Estimated by a model fitted to DFT

β-Ga2O3, substitutional N on the O sublattice beside Al replacing a Ga atom by surrogate HSE06 => pair binding energy for a Fermi level at the conduction band's bottom -0.24 eV
tetragonal SrTiO3, nearest-neighbour pair of the Sr_O substitutional defect and substitutional Sn on the Ti site by ML-predicted HSE06 => binding energy of the neutral pair 0.14 eV
zircon (ZrSiO4), Hf_Si-P_Si pair by ML-predicted HSE06 (remark: shallow levels aren't counted) => transition level above valence band (+1/-1) 5.42 eV
monoclinic ZrO2, Sn_Zr substitutional defect directly beside interstitial Fe by surrogate HSE06 => fixed-charge binding energy for Sn_Zr(0) + Fe_i(0) → Sn_Zr–Fe_i(0) 0.28 eV
Rh (Fm-3m), Pd hopping via vacancies, fcc, on Rh's site, paired with a vacancy of Rh by ML-r2SCAN => diffusion barrier 1.8 eV
α-Al2O3, interstitial Na beside a Zr atom occupying an Al site by ML-estimated HSE06 => binding energy (positive if they attract) (between neutral defects) 1.89 eV
Ir (Fm-3m), interstitial He diffusion, fcc by ML-r2SCAN => migration barrier 0.95 eV
diamond-cubic Ge (Fd-3m), nearest-neighbour configuration of Te substituting for Ge and a single P atom replacing Ge by estimated HSE06 => energy gain upon P_Ge(+1) + Te_Ge(+2) + 2 e⁻ → P_Ge–Te_Ge(+1) 0.33 eV
hexagonal La2O3, Sc_La-Li_i pair by ML-predicted HSE06 (remark: shallow levels aren't counted) => position of the +1/0 level above the VBM 4.9 eV
SiGe, ordered as zinc blende (the real alloy is random), O on the Si sublattice and Co at an interstitial site on neighbouring sites by estimated HSE06 (remark: shallow levels aren't counted) => thermodynamic +1/0 level above the valence band 0.54 eV
zinc-blende GaAs, interstitial Si atom, q = +4 by ML-estimated r2SCAN => kinetic barrier to long-range diffusion 1.69 eV
zircon-type HfSiO4, Ba substituting for Hf paired with Mg on the Si sublattice at nearest-neighbour distance by surrogate HSE06 => binding energy of the +1 complex 1.61 eV
diamond cubic Si (Fd-3m), Sn replacing a Si atom beside Pd substituting for Si by ML-predicted HSE06 (remark: shallow levels aren't counted) => location of ε(+1/0) above the valence band edge 0.36 eV
zinc-blende GaP (F-43m), La on Ga's site next to O on P's site by surrogate HSE06 => neutral-state association energy 1.15 eV
wurtzite ZnO, Te on O's site next to Zr on Zn's site by ML-predicted HSE06 => pair binding energy (Te_O(0) + Zr_Zn(+2) → Te_O–Zr_Zn(+2)) 0.02 eV
β-Si3N4, Si vacancy beside a B_Si substitution by ML-estimated HSE06 => association energy for B_Si(0) + v_Si(0) + h⁺ → B_Si–v_Si(+1) 1.69 eV
wurtzite GaN (P63mc), Na at an interstitial site next to W on the Ga sublattice by estimated HSE06 (remark: shallow levels aren't counted) => position of the +4/+3 level above the VBM 0.73 eV
baddeleyite-type HfO2, As substituting for O paired with a Ba_Hf substitution by ML-predicted HSE06 (remark: shallow levels aren't counted) => ε(+3/+1) − E_V 2.32 eV
wurtzite AlN, Ge_Al-Sr_Al complex by ML-predicted HSE06 => complex binding energy with E_F at mid-gap 0.62 eV
α-quartz SiO2, Ga_Si-I_O complex by estimated HSE06 (remark: shallow levels aren't counted) => location of ε(0/-1) above the valence band edge 7.1 eV
cubic Sc2O3, complex of S at an O site and interstitial Co by ML-predicted HSE06 => binding energy associated with S_O(0) + Co_i(-1) → S_O–Co_i(-1) 0.57 eV
ZnSe (F-43m), mobile interstitial Pt carrying total charge +1, zinc-blende by estimated HSE06 => migration barrier 0.38 eV
h-BN (P63/mmc), F on N's site next to Sc on B's site by surrogate HSE06 => complex binding energy with E_F at mid-gap 2.56 eV
zinc-blende ZnS (F-43m), Si_S substitutional defect paired with substitutional O on the S site at nearest-neighbour distance by estimated HSE06 => binding energy (positive if they attract) (O_S(0) + Si_S(-1) → O_S–Si_S(-1)) 0.27 eV
BeO, Mo atom at an interstitial site in charge state +2, wurtzite by ML-HSE06 => diffusion barrier 2.11 eV
bixbyite In2O3, Sr occupying one In site in the first coordination shell of Cl at a site normally held by O by estimated HSE06 => stabilization energy of the pair in Cl_O(+1) + Sr_In(0) → Cl_O–Sr_In(+1) 0.27 eV
zinc-blende AlAs (F-43m), Ge at an Al site paired with Te replacing an As atom by estimated HSE06 (remark: shallow levels aren't counted) => energy of the +2/0 transition above the valence band top 1.79 eV
rutile TiO2, extra, interstitial O atom beside Zn replacing a Ti atom by estimated HSE06 => complex binding energy, Zn_Ti(-2) + O_i(+1) → Zn_Ti–O_i(-1) 0.43 eV
CaF2, Br interstitial in the +1 charge state, fluorite-type by ML-estimated HSE06 => migration energy 1.25 eV
In0.5Ga0.5As, with In and Ga in alternate (001) planes (the real alloy is mostly random), nearest-neighbor pair of Y in place of one Ga atom and Ca at an In site by ML-estimated HSE06 => binding energy with pair and constituents neutral -0.08 eV
HfZrO4 (Pc), Mg on Hf's site next to interstitial O, an ordered alloy by estimated HSE06 => pair binding energy at total charge 0 1.7 eV
C (Fd-3m), O_C substitutional defect next to one Co atom in an interstitial position by ML-predicted HSE06 (remark: shallow levels aren't counted) => location of ε(+1/0) above the valence band edge 2.12 eV